# A fitted model's guesses for possibly hypothetical materials (not simulated directly)

hexagonal Na3Sb(10-10) deposited on rhombohedral RbErO2(10-14) | ML-r2SCAN+rVV10 with HSE06 band edges (remark: 4f levels left out) | valence offset (film less substrate): 2.42 eV
MnZn2Cu7Au16 (Pm) | ML-r2SCAN | predicted band gap: 0.00 eV
amorphous SiO2/HfO2 with an oxide layer of 75% Ra and 25% Sr | ML-r2SCAN (remark: a learned potential made the glass; this method failed a lab check; the HfO2 is largely crystalline) | threshold shift: -1.187 V
BaLa2MgO (P4/mmm) | ML-r2SCAN+rVV10 | predicted band gap: 0.00 eV
Al0.83Si0.1Hf0.07O1.58 glass | ML-r2SCAN (remark: a learned potential made the glass) | static dielectric constant: 8.8
Pm-3m TbHg(111) on Fm-3m TiC(100) | ML-r2SCAN+rVV10 (remark: this method failed a lab check) | work of separation: 2.23 J/m²
L10 MnPt(101)/foordite SnNb2O6(100) | ML-r2SCAN+rVV10 with HSE06 band edges (remark: this method failed a lab check) | electron barrier: 0.81 eV
CaLa2Cu9 (R-3m) | ML-r2SCAN | plasma frequency: 3.53 eV